Properties predicted by machine learning for materials that may not exist (not calculations):

formula	symmetry	case	method	remark	result
HfRuRhGe	I-4m2, tetragonal	neutral V<sub>Ru</sub>, ruthenium-rich environment	ML-DFT-r2SCAN	-	defect formation enthalpy ΔH<sub>f</sub> 0.88 eV
PbCuTe<sub>2</sub>O<sub>7</sub>(010)	Ama2, orthorhombic	from the bulk band edges	ML-DFT-r2SCAN	-	E<sub>vac</sub> − E<sub>VBM</sub> 5.86 eV
Sr<sub>2</sub>Fe<sub>3</sub>O<sub>3</sub>Se<sub>2</sub>(201)	Pbam, orthorhombic	from the bulk band edges	ML-DFT-HSE06	-	E<sub>vac</sub> − E<sub>VBM</sub> 4.58 eV
ordered Hg<sub>0.5</sub>Mg<sub>0.5</sub>Se	P3m1, trigonal	Mg<sub>Hg</sub>, optimal growth conditions for forming the defect	ML-r²SCAN+rVV10 with HSE06 band edges	further charges may be stable	defect formation energy at mid-gap -0.06 eV
Mn2Pd9Ga	R-3	-	ML-DFT-r2SCAN	-	bulk modulus 165 GPa
hexagonal strontium aluminate	P6<sub>3</sub>, hexagonal	-	ML-DFT-r2SCAN	-	estimated bandgap 4.78 eV
Al3Zn on amorphous HfO2 with 7 O/nm² between them	-	-	ML-DFT-r2SCAN	a learned potential made the glass	unrelaxed work of separation 3.68 J m-2
GaSe(0001) [P6<sub>3</sub>/mmc] with a monoclinic Pd<sub>5</sub>B<sub>2</sub>(201) overlayer	-	-	ML-r²SCAN+rVV10	this method failed a lab check	W<sub>sep</sub> 0.73 J m-2
Ti3O5F	Pmn21	-	ML-r²SCAN+U and HSE06	-	low-frequency dielectric constant 54.1
LiCu<sub>3</sub>Re<sub>6</sub>Te<sub>3</sub>S<sub>8</sub>	R-3c, rhombohedral	-	ML-DFT-r2SCAN	-	estimated bandgap 1.39 eV
ML BiOI supported on NbN(100)	-	-	ML-r²SCAN+rVV10 with HSE06 band edges	this method failed a lab check	n-type Schottky barrier -0.77 eV
Ca<sub>6</sub>Al<sub>3</sub>Si<sub>6</sub>Ag<sub>5</sub>Au<sub>9</sub>	Pm, monoclinic	-	ML-DFT-r2SCAN	-	shear modulus 35.9 GPa
W3Fe2Pd	P4/mmm	-	ML-DFT-r2SCAN	-	formation energy from the elements 0.16 eV/atom
Mo<sub>3</sub>Ge	Pmc2<sub>1</sub>, orthorhombic	-	ML-DFT-r2SCAN	-	shear modulus 119 GPa
antiferroelectric PbZrO<sub>3</sub>(100)/tetragonal BaTiO<sub>3</sub>(110) interface	-	-	ML-r²SCAN+rVV10 with HSE06 band edges	-	valence band offset of the film with respect to the substrate 1.44 eV
CdTe/In0.8125Ga0.1875As0.1875P0.8125 on InSb(110)	-	-	ML-HSE06 + spin-orbit coupling	this method failed a lab check	conduction band offset of the second layer with respect to the first layer -1.12 eV